Estimates, from a fitted model

# ML-estimated band gap energy [electronvolts]; ML-estimated bulk modulus [gigapascals]; ML-estimated formation enthalpy per atom [eV atom⁻¹]
MgIn₃SbSiO₁₀: 4.13 160 -2.24
CsHf0.57W1.43O6 (Fd-3m): 3.51 80 -2.60
BrSeF: 2.47 12 -0.75
Fe₀.₁₉Ni₁.₈₁P₂S₆: 1.54 32 -0.45
Ga₁.₉₆Cu₀.₀₄O₃: 4.67 190 -2.24
S3Bi: 1.05 29 -0.26
YbMg₃As₃: 0.98 56 -0.96
SrLi₄S₂: 2.62 37 -1.44
DyBiW₂O₉: 3.28 100 -2.40
La0.44Nd0.56H3: 2.12 70 -0.61
KTa₃(PtO₆)₂: 2.40 130 -2.21
CsIBr₃: 2.13 9 -1.02
Sb2Se1.4S1.6: 1.40 29 -0.27
KSm₁.₂₅In₀.₇₅Ag₃Te₅ (Cmcm): 1.08 33 -0.78
Ba₂B₂S₅: 3.49 31 -1.45
Ga₀.₉₈Eu₀.₀₁Tb₀.₀₁Al₀.₉₈Nd₀.₀₂O₃: 6.07 210 -2.89
Cs₂NaAuCl₆: 1.98 17 -1.51
Co₃IBi₆O₁₀: 1.90 61 -1.20
LaH₀.₂F₀.₈Cl₂: 6.77 48 -3.15
Sr2Ni0.32Zn0.68TeO6: 3.95 140 -2.30
AlSbOSe₃: 1.87 22 -0.93
RbNdS₃: 2.45 36 -1.70
TcH4AsO4: 3.47 22 -0.99
Zn0.92Cd0.08Te: 2.21 49 -0.59
Cd₀.₉₇Cu₀.₀₃Te: 1.48 40 -0.48
HfS₁.₂₂Se₀.₇₈: 1.65 38 -1.68
NdLi₀.₆Ag₀.₄Se₂: 1.88 53 -1.70
Na₂CdSnO₄: 3.47 100 -1.81
Cs₀.₉₆K₀.₀₄PbF₃: 4.51 31 -2.60
CoTa1.6As0.4O6: 2.99 190 -2.47
MnReBiO₆: 1.83 78 -1.68
Ga0.01In0.99P: 1.39 69 -0.36